Calculated results with some random noise added

Q: What does approximate HSE06 give for the Zr_Hf–La_Hf center in polar orthorhombic hafnium oxide (Pca2_1)?
A: The complex binding energy ((La_Hf–Zr_Hf)^0 from La_Hf^0 + Zr_Hf^0, positive = bound) is 0.1 eV.